# A fitted model's guesses for real and hypothetical materials

ML-r2SCAN gives Sc3In on AlSb(001) an interface energy of -0.43 J m⁻².
ML-r2SCAN gives a Pb/InAlP$_2$(001) Schottky contact an interface energy of 0.59 J m⁻².
ML-r2SCAN predicts that Hf2Pd on ZnO(0001) has an interface energy of -4.70 J m⁻².
ML-r2SCAN predicts that ScAg4 on ZnO(10-10) has an interface energy of -1.47 J m⁻².
ML-r2SCAN predicts that a VCoSi/GaAs(110) Schottky contact has an interface energy of 1.81 J m⁻².
ML-r2SCAN gives PdSn on AlP(110) an interface energy of 1.05 J m⁻².
ML-r2SCAN predicts that a Re$_3$B/Ga$_2$AsSb(001) Schottky contact has an interface energy of 1.74 J m⁻².
ML-r2SCAN gives HfAl3 on AlN(000-1) an interface energy of 1.91 J m⁻².
ML-r2SCAN predicts that Ni4B3 on AlGaN2(000-1) has an interface energy of 1.94 J m⁻².
ML-r2SCAN predicts that a TaV$_2$/Si(100) Schottky contact has an interface energy of 0.16 J m⁻².
ML-r2SCAN gives Li on ZnTe(110) an interface energy of -3.66 J m⁻².
ML-r2SCAN predicts that a VNi$_2$Ga/H-terminated diamond(111) Schottky contact has an interface energy of 0.50 J m⁻².
ML-r2SCAN predicts that a Pt$_2$Ga$_3$/Si(111) Schottky contact, with S segregation has an interface energy of 0.30 J m⁻².
ML-r2SCAN gives ZrIr3 on InP(110) an interface energy of 0.42 J m⁻².
ML-r2SCAN gives TiRh3 on 4H-SiC(000-1) an interface energy of 0.76 J m⁻².
ML-r2SCAN gives Mo2B on Si(111) an interface energy of 1.17 J m⁻².